Surrogate-model predictions

| crystal | space group | case | functional | remark | result |
|---|---|---|---|---|---|
| HfO2 | Pca21 | W on Hf's site next to a vacancy of Hf | ML-estimated HSE06 | - | binding energy (positive if they attract) (between neutral defects) 4.12 eV |
| 3C-SiC | F-43m | As on C's site next to S on C's site | surrogate HSE06 | - | binding energy (positive if they attract) (Fermi level at mid-gap) -0.94 eV |
| sapphire (Al₂O₃) | - | Zn_Al–Oᵢ | surrogate HSE06 | shallow levels aren't counted | transition level above valence band (+2/+1) 0.16 eV |
| wurtzite AlN | P6₃mc | O_N–Liᵢ | ML-predicted HSE06 | - | binding energy (positive if they attract) (Fermi level at the valence band's top) -0.7 eV |
| Si | Fd-3m | Ga migration by the vacancy mechanism, diamond-cubic, on Si's site, paired with a vacancy of Si, charge -2 | ML-predicted HSE06 | - | migration barrier 1.44 eV |
| monoclinic O₂Zr | - | C_O–Li_Zr | ML-HSE06 | - | binding energy (positive if they attract) (C_O(+1) + Li_Zr(-3) → C_O–Li_Zr(-2)) 1.5 eV |
| hexagonal GaN | - | Ge_Ga–Mo_Ga | ML-HSE06 | - | binding energy (positive if they attract) (Ge_Ga(+1) + Mo_Ga(+2) → Ge_Ga–Mo_Ga(+3)) -0.88 eV |